Rough figures, taken from calculations and perturbed at random

With approximate hybrid DFT (HSE06), we obtain for the F-In pair (F_O–In_Hf) in monoclinic hafnium oxide (remark: the host may rearrange around In_Hf(+1)) an Eb (Fermi level at the host's own trapped hole's level, positive if bound) of 0 eV.
With approximate hybrid DFT (HSE06), we obtain for the Cl-P pair (Cl_C–P_Si) in 4H-silicon carbide [P63mc] an Eb ((Cl_C–P_Si)^{-} from Cl_C^{-} + P_Si^{+} + e⁻, positive if bound) of 1.52 eV.
Calculations on Sb on Si's site next to a vacancy of Si in diamond cubic Si [Fd-3m] with approximate hybrid DFT (HSE06) yield an Eb ((Sb_Si–Vac_Si)^{0} from Sb_Si^{+} + Vac_Si^{-}, positive if bound) of 1.53 eV.
With approximate hybrid DFT (HSE06), we obtain for the Mg-Ti pair (Mg_Si–Ti_Si) in β-silicon nitride [P63/m] (remark: the host may rearrange around Mg_Si–Ti_Si(+1)) an Eb ((Mg_Si–Ti_Si)^{+} from Mg_Si^{0} + Ti_Si^{0} + h⁺, positive if bound) of 0.63 eV.
With approximate hybrid DFT (HSE06), we obtain for Cd on Ga's site next to Fe on Ga's site in wurtzite GaN [P63mc] an Eb ((Cd_Ga–Fe_Ga)^{+} from Cd_Ga^{+} + Fe_Ga^{0}, positive if bound) of 0.21 eV.
Calculations on the La-Na pair (La_Ca–Na_Ca) in α-calcium fluoride with approximate hybrid DFT (HSE06) yield an E(+/0) - E_VBM of 0.18 eV.
Calculations on the Ga-N pair (Ga_Sn–N_O) in rutile tin dioxide with approximate hybrid DFT (HSE06) (remark: Ga_Sn–N_O(+4) may not be converged; N_O(+4) may not be converged; the host may rearrange around N_O(+4)) yield an Eb ((Ga_Sn–N_O)^{4+} from Ga_Sn^{0} + N_O^{4+}, positive if bound) of 4.12 eV.
Calculations on the Mg-Zn pair (Mg_In–Zn_In) in indium phosphide with approximate hybrid DFT (HSE06) yield an Eb (EF at the CBM, positive if bound) of -0.47 eV.
Calculations on the F-Y pair (F_O–Y_Zr) in monoclinic zirconia [P21/c] with approximate hybrid DFT (HSE06) (remark: the host may rearrange around Y_Zr(+1)) yield an Eb (Fermi level at the host's own trapped hole's level, positive if bound) of 0.07 eV.
Calculations on the N-vacancy pair (N_O–Vac_O) in monoclinic gallium oxide with approximate hybrid DFT (HSE06) yield an Eb ((N_O–Vac_O)^{-} from N_O^{-} + Vac_O^{0}, positive if bound) of 0.82 eV.
Calculations on Cr migration by the interstitial mechanism in BN [P63/mmc] (hexagonal, charge +1, unpaired electrons: 5) with approximate DFT (r2SCAN) yield a migration energy barrier Em parallel to the (0 0 1) plane of 0.77 eV.
Calculations on the C-Y pair (C_O–Y_Al) in α-alumina with approximate hybrid DFT (HSE06) (remark: C_O–Y_Al(+4) may not be converged; the host may rearrange around C_O–Y_Al(+4); C_O(+4) may not be converged) yield an Eb ((C_O–Y_Al)^{4+} from C_O^{4+} + Y_Al^{0}, positive if bound) of 1 eV.
Calculations on Be on C's site next to interstitial C in C [Fd-3m] with approximate hybrid DFT (HSE06) (remark: Be_C–C_i(+2) has rearranged away from the named sites; Be_C–C_i(0) has rearranged away from the named sites) yield an E(2+/0) - E_VBM of 2.55 eV.
Calculations on a vacancy of Al next to interstitial H in rhombohedral LaAlO3 [R-3c] with approximate hybrid DFT (HSE06) (remark: at or just beyond a band edge in HSE06) yield an E(2-/4-) - E_VBM of 5.6 eV.
With approximate DFT (r2SCAN), we obtain for diffusion of the Cl_S-Vac_S complex in zinc sulfide [F-43m] (zinc-blende, 3+ charge state) (remark: The guest and the vacancy have formal charges of one sign, so they may repel, and be kept together only by the definition) a three-dimensional migration energy of 1.89 eV.
Calculations on the C-H pair (C_As–H_i) in cubic boron arsenide [F-43m] with approximate hybrid DFT (HSE06) yield an Eb (EF at midgap, positive if bound) of 1.58 eV.
With approximate hybrid DFT (HSE06), we obtain for the H-O pair (H_i–O_i) in alpha-quartz silica an E(0/-) - E_VBM of 3.05 eV.
With approximate hybrid DFT (HSE06), we obtain for interstitial Ca diffusion in gallium arsenide (2+ charge state) a three-dimensional migration energy of 1.22 eV.
Calculations on a vacancy of Ga next to interstitial H in zinc-blende GaSb [F-43m] with approximate hybrid DFT (HSE06) yield an Eb (EF at the VBM, positive if bound) of 0.81 eV.
With approximate hybrid DFT (HSE06), we obtain for the Al-N pair (Al_Si–N_O) in zirconium silicate [I41/amd] (remark: Al_Si–N_O(+6) has rearranged away from the named sites; Al_Si–N_O(+6) may not be converged; Al_Si–N_O(+4) has rearranged away from the named sites) an E(6+/4+) - E_VBM of 0.57 eV.
Calculations on Cl on S's site next to P on S's site in 2H-MoS2 [P63/mmc] with approximate hybrid DFT (HSE06) yield an Eb (EF at the CBM, positive if bound) of 0.27 eV.